Values estimated by a neural network for real and hypothetical materials:

ML-HSE06 + SOC predicts that the In0.1875Al0.8125As0.6875P0.3125/GaAs0.0625P0.9375 interface (substrate: GaAs(001)) (remark: this method failed a lab check) has a hole barrier from the first layer into the second of -0.29 eV.
ML-HSE06 + SOC predicts that the In0.3125Ga0.6875As/Zn0.5625Cd0.1875Mg0.25S0.4375Se0.125Te0.4375 interface (substrate: AlAs0.5P0.5(001)) (remark: this method failed a lab check) has a hole barrier from the first layer into the second of 0.60 eV.
ML-HSE06 + SOC gives GaAs0.3125Sb0.6875/AlP on InAs(110) (remark: this method failed a lab check) a hole barrier from the first layer into the second of 1.03 eV.
ML-HSE06 + SOC gives MgS0.3125Te0.6875/In0.5Ga0.5P on ZnTe(001) (remark: this method failed a lab check) a hole barrier from the first layer into the second of -0.58 eV.
ML-HSE06 + SOC predicts that the In0.6875Ga0.3125As0.75P0.25/AlAs0.5625Sb0.4375 interface (substrate: InP(001)) (remark: this method failed a lab check) has a hole barrier from the first layer into the second of -0.01 eV.
ML-HSE06 + SOC predicts that the In0.25Ga0.75As/In0.0625Ga0.9375As0.1875P0.8125 interface (substrate: GaP(001)) (remark: this method failed a lab check) has a hole barrier from the first layer into the second of 0.63 eV.
ML-HSE06 + SOC predicts that InP/Hg0.125Mg0.875S0.3125Se0.6875 on GaSb(110) (remark: this method failed a lab check) has a hole barrier from the first layer into the second of 1.08 eV.
ML-HSE06 + SOC predicts that In0.5625Ga0.4375Sb/Al0.125Ga0.875Sb on AlSb(001) (remark: this method failed a lab check) has a hole barrier from the first layer into the second of 0.18 eV.
ML-HSE06 + SOC predicts that the Si0.34375Ge0.65625/Si0.25Ge0.75 interface (substrate: Ge(001)) (remark: this method failed a lab check) has a hole barrier from the first layer into the second of -0.05 eV.
ML-HSE06 + SOC predicts that the GaAs0.375Sb0.625/Hg0.6875Zn0.125Cd0.1875S interface (substrate: GaAs(110)) (remark: this method failed a lab check) has a hole barrier from the first layer into the second of 1.32 eV.
ML-HSE06 + SOC gives the In0.125Al0.6875Ga0.1875P/In0.5Al0.1875Ga0.3125P interface (substrate: In0.25Ga0.75P(110)) (remark: this method failed a lab check) a hole barrier from the first layer into the second of -0.39 eV.
ML-HSE06 + SOC gives the GaAs/AlAs0.4375P0.5625 interface (substrate: GaP(001)) (remark: this method failed a lab check) a hole barrier from the first layer into the second of 0.97 eV.
ML-HSE06 + SOC gives the In0.1875Ga0.8125As0.25Sb0.75/In0.5625Ga0.4375As0.25Sb0.75 interface (substrate: In0.6875Al0.3125Sb(001)) (remark: this method failed a lab check) a hole barrier from the first layer into the second of 0.11 eV.
ML-HSE06 + SOC gives the Si0.21875Ge0.78125/GaAs0.875Sb0.125 interface (substrate: Si0.5Ge0.5(001)) (remark: this method failed a lab check) a hole barrier from the first layer into the second of 0.12 eV.
ML-HSE06 + SOC gives the Al0.8125Ga0.1875Sb/ZnSe0.625Te0.375 interface (substrate: InP(001)) (remark: this method failed a lab check) a hole barrier from the first layer into the second of 1.03 eV.
ML-HSE06 + SOC predicts that Zn0.3125Cd0.6875Te/InAs on CdTe(001) (remark: this method failed a lab check) has a hole barrier from the first layer into the second of -0.30 eV.